{"compound": "C7H5BF2O3", "space_group": "P21/c", "method": "ML-r2SCAN+rVV10", "remark": "without LO-TO splitting", "highest Γ-point phonon frequency [1/cm]": 3252}
{"compound": "Sb2Fe4O9", "space_group": "P-3c1", "method": "ML-r²SCAN", "remark": "without LO-TO splitting", "highest Γ-point phonon frequency [1/cm]": 684}
{"compound": "Hf₄ZrZn₄Sb₄Ru₇", "space_group": "#160", "method": "ML-r²SCAN", "remark": "without LO-TO splitting", "highest Γ-point phonon frequency [1/cm]": 252}
{"compound": "C₁₃H₁₄BrNO", "space_group": "#12", "method": "ML-r²SCAN", "remark": "without LO-TO splitting", "highest Γ-point phonon frequency [1/cm]": 3195}
{"compound": "Cs₂SbCl₆", "space_group": "#164", "method": "ML-r2SCAN+U", "remark": "without LO-TO splitting", "highest Γ-point phonon frequency [1/cm]": 290}
{"compound": "Al15Tl2Ag3Se2S25", "space_group": "C2/c", "method": "ML-r²SCAN", "remark": "without LO-TO splitting", "highest Γ-point phonon frequency [1/cm]": 515}
{"compound": "Gd₂In₄O₉", "space_group": "#165", "method": "ML-r2SCANh", "remark": "without LO-TO splitting", "highest Γ-point phonon frequency [1/cm]": 633}
{"compound": "Ca₂TiTaO₆", "space_group": "#12", "method": "ML-r2SCAN+U", "remark": "without LO-TO splitting", "highest Γ-point phonon frequency [1/cm]": 802}
{"compound": "CuV(PO₄)₂", "space_group": "#11", "method": "ML-r2SCAN+U", "remark": "without LO-TO splitting", "highest Γ-point phonon frequency [1/cm]": 1212}
{"compound": "Hg₄SBr₃O₈", "space_group": "#35", "method": "ML-r2SCAN+rVV10", "remark": "without LO-TO splitting", "highest Γ-point phonon frequency [1/cm]": 1103}
{"compound": "Mn2C", "space_group": "Pnnm", "method": "ML-r²SCAN", "remark": "without LO-TO splitting", "highest Γ-point phonon frequency [1/cm]": 648}
{"compound": "Li₂Tl₂SeS₃", "space_group": "#5", "method": "ML-HSE06+D3", "remark": "without LO-TO splitting", "highest Γ-point phonon frequency [1/cm]": 382}
{"compound": "TlAg2PO4", "space_group": "I222", "method": "ML-r²SCAN", "remark": "without LO-TO splitting", "highest Γ-point phonon frequency [1/cm]": 991}
{"compound": "Sr₄CuZnW₂O₁₂", "space_group": "#83", "method": "ML-r²SCAN", "remark": "without LO-TO splitting", "highest Γ-point phonon frequency [1/cm]": 839}
{"compound": "Ba₄PbO₅", "space_group": "#79", "method": "ML-r2SCANh", "remark": "without LO-TO splitting", "highest Γ-point phonon frequency [1/cm]": 368}
{"compound": "Sr₄Ru₂O₉", "space_group": "#10", "method": "ML-r²SCAN", "remark": "without LO-TO splitting", "highest Γ-point phonon frequency [1/cm]": 767}
{"compound": "Sc₃Al₂Zn₃GaO₁₂", "space_group": "#74", "method": "ML-r2SCAN+U", "remark": "without LO-TO splitting", "highest Γ-point phonon frequency [1/cm]": 731}
{"compound": "Pd2SeS", "space_group": "C2/c", "method": "ML-r2SCAN+rVV10", "remark": "without LO-TO splitting", "highest Γ-point phonon frequency [1/cm]": 362}
{"compound": "GeSiS₃", "space_group": "#1", "method": "ML-r2SCAN+rVV10", "remark": "without LO-TO splitting", "highest Γ-point phonon frequency [1/cm]": 586}
{"compound": "SnIn4Te7", "space_group": "P-3m1", "method": "ML-r2SCAN+rVV10", "remark": "without LO-TO splitting", "highest Γ-point phonon frequency [1/cm]": 176}
{"compound": "Cr(HF₂)₃", "space_group": "#148", "method": "ML-r2SCAN+U", "remark": "without LO-TO splitting", "highest Γ-point phonon frequency [1/cm]": 2971}
{"compound": "SmCrGeO₅", "space_group": "#55", "method": "ML-r2SCAN+U", "remark": "without LO-TO splitting", "highest Γ-point phonon frequency [1/cm]": 811}
{"compound": "Rh2SiO4(CN2)", "space_group": "P21/c", "method": "ML-r²SCAN", "remark": "without LO-TO splitting", "highest Γ-point phonon frequency [1/cm]": 2313}
{"compound": "Sr₂Mg₂CoGe₂PtO₁₂", "space_group": "#14", "method": "ML-r²SCAN", "remark": "without LO-TO splitting", "highest Γ-point phonon frequency [1/cm]": 788}
{"compound": "EuYbH₂I₂", "space_group": "#99", "method": "ML-r2SCAN+rVV10", "remark": "without LO-TO splitting", "highest Γ-point phonon frequency [1/cm]": 869}
{"compound": "TaBPd₃Pt₃", "space_group": "#115", "method": "ML-r²SCAN", "remark": "without LO-TO splitting", "highest Γ-point phonon frequency [1/cm]": 515}
{"compound": "BaPtIn", "space_group": "C2/m", "method": "ML-r²SCAN", "remark": "without LO-TO splitting", "highest Γ-point phonon frequency [1/cm]": 150}
{"compound": "Fr₃Rb₂AtO₆", "space_group": "#12", "method": "ML-r²SCAN", "remark": "without LO-TO splitting", "highest Γ-point phonon frequency [1/cm]": 576}
{"compound": "Ba₂LaSbO₆", "space_group": "#6", "method": "ML-r²SCAN", "remark": "without LO-TO splitting", "highest Γ-point phonon frequency [1/cm]": 706}
{"compound": "BaZr2O5", "space_group": "Pnma", "method": "ML-r2SCANh", "remark": "without LO-TO splitting", "highest Γ-point phonon frequency [1/cm]": 797}
{"compound": "CaCrO₄", "space_group": "#14", "method": "ML-r²SCAN", "remark": "without LO-TO splitting", "highest Γ-point phonon frequency [1/cm]": 994}
{"compound": "B2 RhZn", "method": "ML-r²SCAN", "remark": "without LO-TO splitting", "highest Γ-point phonon frequency [1/cm]": 207}